Pa2O2(SO4) in #15, (110) facet, from the bulk band edges / ML-DFT (r2SCAN) / VBM depth below vacuum 5.9 eV
Ag5Hf2F13 in #12, (001) facet, from the bulk band edges / ML-DFT (r2SCAN) / VBM depth below vacuum 6.5 eV
CaLuMn5O11 in #4, (100) facet, from the bulk band edges / ML-r2SCAN+U / VBM depth below vacuum 4.5 eV
Li4Be3V3O12Cl in #15, (42-1) facet, from the bulk band edges / ML-DFT (r2SCAN) / VBM depth below vacuum 8.0 eV
WMoS4 in #164, (0001) facet, from the bulk band edges / ML-hybrid DFT (HSE06) / VBM depth below vacuum 5.5 eV
Sc8SnSi7O28 in #8, (20-3) facet, from the bulk band edges / ML-DFT (r2SCAN) / VBM depth below vacuum 7.9 eV
BiTaO4 in Pnc2, (100) surface, from the bulk band edges / ML-DFT (r2SCAN) / VBM depth below vacuum 5.9 eV
tin monosulfide in #63, (111) facet, from the bulk band edges / ML-r2SCAN+rVV10 / VBM depth below vacuum 4.7 eV
CuUO4 in P-1, (1-11) surface, from the bulk band edges / ML-hybrid DFT (HSE06) / VBM depth below vacuum 7.7 eV
Fe2ZnO4 in #7, (210) facet, from the bulk band edges / ML-DFT (r2SCAN) / VBM depth below vacuum 6.5 eV
ZnI2 in P-3m1, (10-11) surface, from the bulk band edges / ML-r2SCAN+U+rVV10 / VBM depth below vacuum 6.6 eV
Ba2LaAlTe5 in #36, (100) facet, from the bulk band edges / ML-hybrid DFT (HSE06) / VBM depth below vacuum 4.9 eV